Estimates, from a fitted model

Columns: ML-estimated fundamental gap [eV]; ML-estimated enthalpy of formation [eV per atom]
GaSn0.91As0.09 = 0.62, -0.06
K2HfN2 = 2.25, -0.9
Ga1.96Ce0.04Se3 = 2.22, -0.9
MgZn2N2 = 1.90, -0.42
Gd0.91Y0.09H3 = 2.56, -0.62
ZrPN3 = 3.12, -1.2
K2Pd0.6Ni0.4C2 = 2.26, -0.01
Si4Fe2Se = 0.48, -0.35